# A fitted model's guesses for known or invented materials

Task: estimate the ML-r2SCAN result for Sr4As2O (I4/mmm).
Answer: Debye temp. 307 K

Task: estimate the ML-r2SCAN+rVV10 result for La5H5ClCsV3O2 (C2/c).
Answer: Debye temp. 281 K

Task: estimate the ML-r2SCAN result for Ni4C2SbSe (P-6m2).
Answer: Debye temp. 354 K

Q: What does ML-r2SCAN give for Cu2InAlSe2S2 (C2)?
A: The Debye temp. is 298 K.

Q: What does ML-r2SCAN give for La13AlSi3As5 (Immm)?
A: The Debye temp. is 231 K.

Task: estimate the ML-r2SCAN result for Ba5Au2Ga (I4/mcm).
Answer: Debye temp. 111 K

Task: estimate the ML-r2SCAN result for Y4CSi3 (Pmm2).
Answer: Debye temp. 463 K

Task: estimate the ML-r2SCAN+U result for Sr3Co2O5Cl2 (Imm2).
Answer: Debye temp. 400 K